Learned estimates of DFT results (not simulated directly).

LaPt2Ag in P4/mmm, no. 123
functional: ML-r²SCAN
reflectance at 650 nm: 56.3 %

LaAg4Te5 in Immm, no. 71
functional: ML-r²SCAN
reflectance at 650 nm: 29.5 %

Hf4SnC2Sb in P-6m2
functional: ML-r²SCAN
reflectance at 650 nm: 53.9 %

SnAs2Ru3Pb3 in P63/mmc, no. 194
functional: ML-r²SCAN
reflectance at 650 nm: 52.2 %

Pt2Sr3 in R-3c, no. 167
functional: ML-r2SCAN+rVV10
reflectance at 650 nm: 43.0 %

ScMgPdCu in R3m
functional: ML-r²SCAN
reflectance at 650 nm: 62.6 %

Ca5Rh2Te in I4/mcm, no. 140
functional: ML-r²SCAN
reflectance at 650 nm: 40.6 %

Ge2Pd2Ag in P4/mbm
functional: ML-r²SCAN
reflectance at 650 nm: 60.9 %

La28V2Zn21GaCu8 in Pm
functional: ML-r²SCAN
reflectance at 650 nm: 62.7 %

SrPdGa in C2/m, no. 12
functional: ML-r²SCAN
reflectance at 650 nm: 64.5 %

Ce4MgMn3Nb4Fe4 in C2, no. 5
functional: ML-r²SCAN
reflectance at 650 nm: 58.9 %

Zr8Al9Ag3Pd10 in P2/m, no. 10
functional: ML-r²SCAN
reflectance at 650 nm: 55.8 %

Ca6Pt5Bi in Cmmm
functional: ML-r²SCAN
reflectance at 650 nm: 70.0 %

La5NiZn4 in P4/mmm, no. 123
functional: ML-r²SCAN
reflectance at 650 nm: 57.7 %

ZrTiV2Ir10 in P4/nmm, no. 129
functional: ML-r²SCAN
reflectance at 650 nm: 61.3 %

VCrAl in P4/nmm, no. 129
functional: ML-r²SCAN
reflectance at 650 nm: 51.8 %

SrCaRh2N2 in P-4m2, no. 115
functional: ML-r²SCAN
reflectance at 650 nm: 54.3 %

WRh5Ga4 in P4/mmm
functional: ML-r²SCAN
reflectance at 650 nm: 55.3 %

Rh5CuB2 in Immm, no. 71
functional: ML-r²SCAN
reflectance at 650 nm: 66.9 %

Ca6Sc6Cu6Sn13 in C2/c, no. 15
functional: ML-r²SCAN
reflectance at 650 nm: 50.8 %

Y4Sc2InSnAs2 in Cc, no. 9
functional: ML-r²SCAN
reflectance at 650 nm: 44.1 %

Ca2Ni4PdS3 in P-4m2, no. 115
functional: ML-r²SCAN
reflectance at 650 nm: 50.8 %

Li2Br2Al3 in Fmm2, no. 42
functional: ML-r²SCAN
reflectance at 650 nm: 47.7 %

Ba3Ca3Al2Ge28 in I4/mmm, no. 139
functional: ML-r²SCAN
reflectance at 650 nm: 50.6 %